crystal, symmetry, system, method, remark, result
Ca₄Hf₂TiSi₃Sn₂N₈, "Ama2, No. 40", -, ML-DFT-r2SCAN, -, modulus of elasticity in shear 66 GPa
Ca₃Ir deposited on HfSiO₄, -, -, ML-DFT-r2SCAN, a learned potential made the glass, work of separation W_sep without relaxation 2.38 J/m^2
FrF (francium fluoride), "Aem2, No. 39", -, ML-r2SCAN+rVV10, -, effective hole mass 2.25 m0
La₂Fe₄Rh₁₉, "I-42m, No. 121", -, ML-DFT-r2SCAN, -, ρ(300 K) 79 μΩ cm
Sb₂O₃ (antimony trioxide), "Pccn, No. 56", Te(Sb), ML-DFT-HSE06, further charges may be stable, (1+/0) level relative to the valence band maximum 2.44 eV
VB₂ (vanadium diboride), "P6/mmm, No. 191", "interchange of one B atom and one V atom, charge: 0", ML-DFT-r2SCAN, -, energy cost of swapping two nearby atoms 8.54 eV
Ba₂AuBi, "Fm-3m, No. 225", (111) surface, ML-DFT-r2SCAN, -, E_vac − E_VBM 2.91 eV
Ba₂₀Fe₅Rh₇O₄₄, "Pm, No. 6", "(Fe_Rh + Rh_Fe) defect complex, charge: 0", ML-DFT-r2SCAN, -, energy cost of swapping two nearby atoms 0.07 eV
Cs₂Cu₂ZrS₄, "C222, No. 21", (021) surface, ML-r2SCAN+rVV10, -, surface energy 0.48 J/m^2
CaLa₂SnO₆, "P2₁/c, No. 14", (11-2) surface, ML-DFT-r2SCAN, -, E_vac − E_VBM 5.70 eV
Tl (0001)/W-terminated WC (0001), -, -, ML-r2SCAN+rVV10, this method failed a lab check, separation work 2.06 J/m^2
SrAlSb, "Pnma, No. 62", -, ML-PBEsol + spin-orbit coupling, -, ρ(300 K) 66 μΩ cm
film of P-4m2 Si₃Ge (112) [diamond structure (110)] on Fm-3m NaCl (100), -, -, ML-r2SCAN+rVV10, this method failed a lab check, ideal work of separation (W_sep) 0.21 J/m^2
liberite (lithium beryllium silicate), -, -, ML-DFT-r2SCAN, -, "Tr(κ_L)/3 of the isotopically pure material at 300 K (BTE, r2SCAN functional) 28.5 W/(m·K)"
LaNbGe₃, "P6₃/mmc, No. 194", (10-10) surface, "ML-BEEF-vdW, on RPBE's structures", -, CO adsorption energy (BEEF-vdW) -0.84 eV
P-3m1 MgI₂ (01-11)/P-4m2 InGaP₂ (112) [zincblende (110)] heterojunction, -, -, ML-r2SCAN+rVV10 with HSE06 band edges, -, band offset VBM(MgI₂) − VBM(InGaP₂) -1.16 eV
Mg₂Fe₃Zn, "P4/mmm, No. 123", -, ML-DFT-r2SCAN, -, ω_p 4.71 eV
La2NiC4, Ibam, (110) surface, ML-DFT (LDA), -, surface energy 1.07 J/m^2
SrLaIr₄Ge₄, "P4/mmm, No. 123", -, ML-DFT-r2SCAN, -, enthalpy of formation -0.78 eV per atom
non-crystalline (PbO)₀.₄₈₄(TeO₂)₀.₄₁₈(La₂O₃)₀.₀₉₉, -, -, ML-r2SCAN with HSE06's shift, a learned potential made the glass; this method failed a lab check, predicted band gap energy by the Tauc method 3.27 eV
amorphous As47Ge15Te38, -, -, ML-r2SCAN+D3, a learned potential made the glass, ΔE_f 0.10 eV per atom
P63/mmc V2AlC(0001) on Pmmn Cu3Al(100), -, -, ML-r2SCAN+rVV10, this method failed a lab check, ideal work of separation (W_sep) 4.44 J/m^2
Ag (111)/Sn-terminated CaSnO₃ (010), -, -, ML-r2SCAN+rVV10, this method failed a lab check, separation work 1.21 J/m^2
Hf₇Ta₈TiN₈, "P2/m, No. 10", (100) surface, ML-DFT-r2SCAN, -, work function 3.98 eV